Estimated by a model fitted to DFT

Within ML-r2SCAN+rVV10, Fm-3m Pt(110) on Fm-3m Rb2PtCl6(100) (remark: this method failed a lab check: work of separation) is found to have a work of separation of 0.5 J m⁻².
P6/mmm HfB2(10-11) on Pm-3m Cu3Au(111) was studied in ML-r2SCAN+rVV10, where its work of separation equals 3.34 J m⁻².
Within ML-r2SCAN+rVV10, P6/mmm TaB2(0001) on I4/mcm Fe2B(001) is found to have a work of separation of 5.88 J m⁻².
a film of V(110) (Im-3m) on ScAl3(100) (Pm-3m) was studied in ML-r2SCAN+rVV10, where its work of separation equals 3.78 J m⁻².
a film of SrPd5(0001) (P6/mmm) on InTaO4(010) (P2/c) was studied in ML-r2SCAN+rVV10 (remark: this method failed a lab check: work of separation), where its work of separation equals 1.62 J m⁻².
Within ML-r2SCAN+rVV10, a film of Co2AlSi2(01-11) (P-3m1) on ScF3(110) (Pm-3m) (remark: this method failed a lab check: work of separation) is found to have a work of separation of 0.78 J m⁻².
Within ML-r2SCAN+rVV10, P-3m1 BaMg2As2(0001) on P-6m2 GaSe(0001) is found to have a work of separation of 0.35 J m⁻².
Within ML-r2SCAN+rVV10, MoSi-terminated Mo3Si(001) (A15 type) with a TiN(001) overlayer (remark: this method has passed no lab check, and failed one on pairs that react) is found to have a work of separation of 2.25 J m⁻².
a film of Ca3Ti2O7(100) (Cmc2_1) on RbF(100) (Fm-3m) was studied in ML-r2SCAN+rVV10, where its work of separation equals 0.99 J m⁻².
Within ML-r2SCAN+rVV10, a film of Nb3Pt(111) (Pm-3n) on NbAu2(10-10) (P6/mmm) is found to have a work of separation of 4.9 J m⁻².
BaSO4(100) (baryte type) with a Li(110) overlayer was studied in ML-r2SCAN+rVV10 (remark: this method failed a lab check: a work of adhesion's change between two substrates), where its work of separation equals 0.96 J m⁻².
P-6m2 WN(10-10) on I-42d MgGeP2(001) was studied in ML-r2SCAN+rVV10 (remark: this method failed a lab check: work of separation), where its work of separation equals 1.28 J m⁻².